Approximate values from a learned model.

With ML-r²SCAN+rVV10 with HSE06 band edges, we obtain for a CaO(100) [Fm-3m]/Ba2ZrO4(001) [I4/mmm] junction a valence band offset (CaO relative to Ba2ZrO4) of 0.1 eV.
With ML-r²SCAN+rVV10 with HSE06 band edges, we obtain for I-42m Cu2CdSnS4(001) on Fm-3m CaS(100), fit 2 a valence band offset (Cu2CdSnS4 relative to CaS) of 0.6 eV.
With ML-r²SCAN+rVV10 with HSE06 band edges, we obtain for a Mg3Sb2(0001) [P-3m1]/B6O(01-12) [R-3m] junction a valence band offset (Mg3Sb2 relative to B6O) of 1.2 eV.
With ML-r²SCAN+rVV10 with HSE06 band edges, we obtain for F-43m CdSe(110) on F-43m BN(110), fit 2 a valence band offset (CdSe relative to BN) of 1.3 eV.
Calculations on Pna21 ZnGeN2(010) on I4/mmm Ba2ZnN2(001) with ML-r²SCAN+rVV10 with HSE06 band edges yield a valence band offset (ZnGeN2 relative to Ba2ZnN2) of -0.9 eV.
With ML-r²SCAN+rVV10 with HSE06 band edges, we obtain for a HgCdO2(11-1) [C2/m]/Rb2O(110) [Fm-3m] junction a valence band offset (HgCdO2 relative to Rb2O) of -1.3 eV.
Calculations on a NdScO3(001) [Pnma]/CuGaSe2(110) [I-42d] junction with ML-r²SCAN+rVV10 with HSE06 band edges (remark: 4f levels left out) yield a valence band offset (NdScO3 relative to CuGaSe2) of -2.3 eV.
With ML-r²SCAN+rVV10 with HSE06 band edges, we obtain for a CaPdF6(01-12) [R-3]/CuGaS2(110) [I-42d] junction a valence band offset (CaPdF6 relative to CuGaS2) of -3.2 eV.
Calculations on P42/mnm MgF2(100) on P2/c InNbO4(110), fit 2 with ML-r²SCAN+rVV10 with HSE06 band edges yield a valence band offset (MgF2 relative to InNbO4) of -2.7 eV.
Calculations on P42/mbc SeO2(100) on Fm-3m BaTe(100), fit 2 with ML-r²SCAN+rVV10 with HSE06 band edges yield a valence band offset (SeO2 relative to BaTe) of -3.6 eV.
With ML-r²SCAN+rVV10 with HSE06 band edges, we obtain for R-3m RbTmS2(10-11) on P63/mmc WSe2(0001) (remark: 4f levels left out) a valence band offset (RbTmS2 relative to WSe2) of -0.4 eV.
Calculations on an AgScSe2(10-10) [P-3m1]/BaTiO3(100) [P4mm] junction with ML-r²SCAN+rVV10 with HSE06 band edges yield a valence band offset (AgScSe2 relative to BaTiO3) of 2.6 eV.
Calculations on a Ca2Ta2O7(100) [Fd-3m]/AgLaOS(001) [P4/nmm] junction with ML-r²SCAN+rVV10 with HSE06 band edges yield a valence band offset (Ca2Ta2O7 relative to AgLaOS) of -0.7 eV.
Calculations on a CrI3(0001) [R-3]/Er2O2Se(0001) [P-3m1] junction with ML-r²SCAN+rVV10 with HSE06 band edges (remark: 4f levels left out) yield a valence band offset (CrI3 relative to Er2O2Se) of -1.1 eV.
Calculations on an AlInP2(112) [P-4m2] [zincblende (110)]/TmNiSb(110) [F-43m] junction with ML-r²SCAN+rVV10 with HSE06 band edges (remark: 4f levels left out) yield a valence band offset (AlInP2 relative to TmNiSb) of -1.0 eV.
With ML-r²SCAN+rVV10 with HSE06 band edges, we obtain for I4/mcm Ba3TiS5(001) on P-3m1 Ba3MgNb2O9(01-11) a valence band offset (Ba3TiS5 relative to Ba3MgNb2O9) of 3.0 eV.